Output of a DFT surrogate for materials that may not exist

Q: What does ML-r2SCAN give for Cu4MgLa5 (P4/mmm)?
A: The bulk modulus is 48.1 GPa.

Q: What does ML-r2SCAN give for Bi2Pb2AuPd3 (Cm)?
A: The bulk modulus is 80 GPa.

Task: estimate the ML-r2SCAN result for Al2ZnGa3 (Pmmn).
Answer: bulk modulus 74 GPa

Task: estimate the ML-r2SCAN result for PtRhKAs (Cmcm).
Answer: bulk modulus 67 GPa